Every entry in this file is a machine-learned estimate of what the listed functional would return, not a calculated or measured result. Some random noise has been added.

System: Mg at a site normally held by Si at the boundary between Si(111) and a film of Ni3Ge (remark: an idealized interface); functional: ML-r2SCAN; segregation energy per dopant atom: -2.8 eV.
The ML-r2SCAN data give the segregation energy (energy change on moving the dopant from inside the semiconductor to its most stable interface site) for an interface between Y and Si(110) containing interstitial B (remark: an idealized interface) as -3.15 eV.
The ML-r2SCAN data give the segregation energy for Ta2Si (CuAl2 type) on Si(001) with the Ga_Si substitutional defect at the interface (remark: an idealized interface) as -1.1 eV.
Within ML-r2SCAN, the best-site segregation energy (interface minus semiconductor interior) for one Ag atom in an interstitial position at the interface of Ge(110) with an overlayer of Au (remark: an idealized interface) comes to -1.62 eV.
At the ML-r2SCAN level, the segregation energy (dopant energy at the best interface site minus that inside the semiconductor) for substitutional In on the Si site at the buried interface of LaSn3-covered Si(110) (remark: an idealized interface) is -1.72 eV.
The ML-r2SCAN value of the solute segregation energy (energy with the dopant at its preferred interface site less that with it in the semiconductor) for the N_i defect at the junction of PtGe2 (CaCl2 type) and Ge(111) (remark: an idealized interface) is about -2.0 eV.
In this work, the interface segregation energy (referenced to the dopant inside the semiconductor, negative if the best interface site attracts it) for one C atom in an interstitial position sitting between the Ir film and the Si(111) surface (remark: an idealized interface) at the ML-r2SCAN level is about -2.38 eV.
For the Nb_i defect at the interface of ZrGe2 (C49) on Ge(111) (remark: an idealized interface), ML-r2SCAN gives the best-site segregation energy (interface minus semiconductor interior) as -2.5 eV.
For a system consisting of VCoSi on SiGe(110) with Be on a host lattice site at the interface (remark: an idealized interface), the ML-r2SCAN minimum segregation energy (interface minus semiconductor interior, at the most favourable site) is -0.7 eV.
The ML-r2SCAN value of the segregation energy per dopant atom for Ni at an interstitial site at the plane of contact between BaGe6 and Si(110) (remark: an idealized interface) is -0.6 eV.
In this work, the bulk-to-interface transfer energy (dopant energy at the best interface site minus that in the semiconductor) for a single Sb atom replacing Si at the interface that Si(111) forms with Rh (fcc) (remark: an idealized interface) at the ML-r2SCAN level is -0.9 eV.
Turning to the Sc/SiGe(001) interface with interstitial Cu (remark: an idealized interface), the ML-r2SCAN interfacial segregation energy (energy at the preferred interface site, taking the semiconductor interior as zero) amounts to -0.8 eV.
For Sn at a site normally held by Si at an interface site in the CoSi (FeSi type)/Si(111) stack (remark: an idealized interface), we find the ML-r2SCAN interface segregation energy (referenced to the dopant inside the semiconductor, negative if the best interface site attracts it) to be about -0.7 eV.
What does ML-r2SCAN give for the dopant segregation energy of a single C interstitial at the interface between TaC and SiGe(001) (remark: an idealized interface)? about -2.8 eV.
Going by ML-r2SCAN, the segregation energy (energy change on moving the dopant from inside the semiconductor to its most stable interface site) for Zn at a site normally held by Si at the interface of amorphous Zn0.7Zr0.3O1.3 on Si(001) (remark: an idealized interface; a learned potential made the glass) should be 0.1 eV.
Our ML-r2SCAN estimate of the dopant segregation energy (positive if the dopant prefers the semiconductor interior to every interface site) for interstitial Nb at the Si(110) face beneath a layer of HfGe (remark: an idealized interface) is -3.06 eV.
Our ML-r2SCAN estimate of the interface segregation energy (referenced to the dopant inside the semiconductor, negative if the best interface site attracts it) for the IrSi/SiGe(110) interface with substitutional C on the Si site (remark: an idealized interface) is about -0.4 eV.
The segregation energy (minimum dopant energy over interface sites minus its energy within the semiconductor) that ML-r2SCAN assigns to substitutional Zn at the interface of Si(001) with an overlayer of GdSi2 (remark: an idealized interface) is -2.0 eV.
